ML estimates (not simulated directly)

With ML-r²SCAN, we obtain for Sc9In2Al in P4/mmm, #123 an elastic stiffness C11 of 109 GPa.
Calculations on Zr9Cu5Si14Pd4 in P2, #3 with ML-r²SCAN yield an elastic stiffness C11 of 258 GPa.
With ML-r²SCAN, we obtain for Ge3CuO2Se3 in Pnma, #62 an elastic stiffness C11 of 53 GPa.
Calculations on MnNiIr in P6_3/mmc, #194 with ML-r²SCAN yield an elastic stiffness C11 of 401 GPa.
With ML-r²SCAN, we obtain for V7FeSi2Ge in I4/mmm, #139 an elastic stiffness C11 of 325 GPa.
With ML-r²SCAN, we obtain for GeSb2Se4 in P4_2/n, #86 an elastic stiffness C11 of 27 GPa.
Calculations on Cu2HgMo2F17 in C2, #5 with ML-r2SCAN+U yield an elastic stiffness C11 of 44 GPa.
With ML-r²SCAN, we obtain for SrRhIrGa2 in P4/nmm, #129 an elastic stiffness C11 of 159 GPa.